compound	theory	remark	electron injection barrier [eV]
TiIr3(100) (Pm-3m) on a ZrO2(100) (Pca21) substrate	ML-r2SCAN+rVV10 with HSE06 band edges	this method failed a lab check	1.58
PtGe2(101) (Pnnm) on a CaO(100) (Fm-3m) substrate	ML-r2SCAN+rVV10 with HSE06 band edges	this method failed a lab check	2.41
Ti2AlC(0001) (P63/mmc) on a Ga2O3(100) (C2/m) substrate, coincidence cell 2	ML-r2SCAN+rVV10 with HSE06 band edges	this method failed a lab check	-0.06
ZrIr3(110) (Pm-3m) on a La2SiO5(100) (P21/c) substrate	ML-r2SCAN+rVV10 with HSE06 band edges	this method failed a lab check	2.33
HoAs(100) (Fm-3m) on a HfSe2(0001) (P-3m1) substrate	ML-r2SCAN+rVV10 with HSE06 band edges	this method failed a lab check; 4f levels left out	0.12
Pmmn CuTe(001) on Pnna GeAsSe(001)	ML-r2SCAN+rVV10 with HSE06 band edges	this method failed a lab check	1.08
Cu2SnTe3(121) (Imm2) on a Sc2S3(001) (Fddd) substrate	ML-r2SCAN+rVV10 with HSE06 band edges	this method failed a lab check	0.49
Pd(100) (Fm-3m) on an AgAlSe2(110) (I-42d) substrate	ML-r2SCAN+rVV10 with HSE06 band edges	this method failed a lab check	0.85